Formula, Functional, Remark, Result
InGaAs (In fraction 0.0625)/In0.4375Al0.1875Ga0.375As heterostructure grown on AlAs0.4375P0.5625(110), ML-HSE06+SOC, this method failed a lab check, conduction band lineup (In0.4375Al0.1875Ga0.375As measured from In0.0625Ga0.9375As) -0.23 eV
InGaP (In fraction 0.0625)/In0.125Al0.8125Ga0.0625P heterostructure grown on Ge(110), ML-HSE06+SOC, this method failed a lab check, conduction band lineup (In0.125Al0.8125Ga0.0625P measured from In0.0625Ga0.9375P) -0.18 eV
In0.5Al0.5As/In0.75Al0.25As0.5P0.5 on InP(001), ML-HSE06+SOC, this method failed a lab check, conduction band lineup (In0.75Al0.25As0.5P0.5 measured from In0.5Al0.5As) -0.12 eV
InAlAs (In fraction 0.25)/ZnS0.3125Se0.5Te0.1875 heterostructure grown on GaAs(110), ML-HSE06+SOC, this method failed a lab check, conduction band lineup (ZnS0.3125Se0.5Te0.1875 measured from In0.25Al0.75As) -0.11 eV